Surrogate-model predictions (not simulated directly):

ML-r²SCAN predicts that the (011) surface plane of orthorhombic CuIr₂Tm₂ (Immm, #71) has a surface energy per unit area of 1.68 J/m^2. ML-r²SCAN gives the (101̄4) surface plane of rhombohedral La₃O₄ (R3̄m, #166) a surface energy per unit area of 0.71 J/m^2.